{"compound": "In0.25Al0.75As0.875Sb0.125/Si0.28125Ge0.71875 on GaAs(001)", "method": "ML-HSE06 + SOC", "remark": "this method failed a lab check", "hole barrier from In0.25Al0.75As0.875Sb0.125 into Si0.28125Ge0.71875 [eV]": -0.4}
{"compound": "amorphous Ni58Hf42 oxynitride with 44% N", "method": "ML-r2SCAN+rVV10", "remark": "a learned potential made the glass", "Young modulus [GPa]": 133}
{"compound": "InGeF3", "space_group": "Cm", "method": "ML-r2SCAN+rVV10", "enthalpy of formation [eV/atom]": -2.1}
{"compound": "Ta7Mo5", "space_group": "C2/m", "method": "ML-r2SCAN meta-GGA", "estimated E_g [eV]": 0.0}
{"compound": "ZnWN2", "space_group": "P6_3/mmc", "system": "Rh_Zn center", "method": "ML-HSE06 hybrid DFT", "remark": "further charges may be stable", "E(+/0) - E_VBM [eV]": 0.0}
{"compound": "Sc4GaSbN", "space_group": "Cmcm", "system": "(1 1 1) facet", "method": "ML-r2SCAN meta-GGA", "specific surface energy [J m⁻²]": 1.2}
{"compound": "Zr5Ge3 on c-BN(110)", "method": "ML-r2SCAN with HSE06 band edges", "remark": "this method failed a lab check", "Schottky barrier Φ_n [eV]": 2.9}
{"compound": "InGaAs2 with an a-Ta0.6Ti0.4Te2.3 overlayer", "method": "ML-r2SCAN with hybrid band edges", "remark": "a learned potential made the glass; this method failed a lab check", "conduction-edge offset (Ta0.6Ti0.4Te2.3 minus InGaAs2) [eV]": 1.7}